Learned estimates of DFT results for known or invented materials (not calculations)

When hexagonal Zn(10-10) on orthorhombic AlO2H(100), lattice match 2 is calculated with ML-r2SCAN+rVV10 with HSE06 band edges (remark: this method failed a lab check), the hole barrier height is 4.32 eV.
When Fm-3m Au(111) on P-4m2 InGaAs2(100) [zincblende (110)], fit 3 is calculated with ML-r2SCAN+rVV10 with HSE06 band edges (remark: this method failed a lab check), the hole barrier height is 0.44 eV.
When hexagonal NbN(10-11) on cubic InP(111)B is calculated with ML-r2SCAN+rVV10 with HSE06 band edges (remark: this method failed a lab check), the hole barrier height is 0.98 eV.
When D022 NbGa3(101) on Cs2PtS2(001) [Immm] is calculated with ML-r2SCAN+rVV10 with HSE06 band edges (remark: this method failed a lab check), the hole barrier height is 0.52 eV.